Machine-learning estimates, not calculations

ML-estimated HSE06 predicts that Ti substituting for Hf next to substitutional Cu on the Hf site in polar orthorhombic HfO2 in Pca21 has a binding energy (positive if they attract) (Cu_Hf(+1) + Ti_Hf(+1) → Cu_Hf–Ti_Hf(+2)) of 0.34 eV. surrogate HSE06 predicts that the Ba_Zr-Si_Zr complex in monoclinic ZrO2 in P21/c has a binding energy (positive if they attract) (between neutral defects) of 1.8 eV. ML-predicted HSE06 predicts that one Pd atom in place of a host Si atom with Cr at an interstitial site as its nearest neighbour in diamond cubic Si in Fd-3m has a binding energy at E_F = the valence band's top of 0.45 eV. surrogate HSE06 predicts that a nearest-neighbor pair of magnesium on the silicon site and cadmium in place of one carbon atom in 4H-SiC has a binding energy (positive if they attract) (Cd_C(+1) + Mg_Si(0) → Cd_C–Mg_Si(+1)) of 2.66 eV. surrogate HSE06 predicts that an indium atom occupying a gallium site paired with a manganese interstitial in wurtzite GaN has an energy released by the reaction In_Ga(0) + Mn_i(+3) → In_Ga–Mn_i(+3) of 0.01 eV.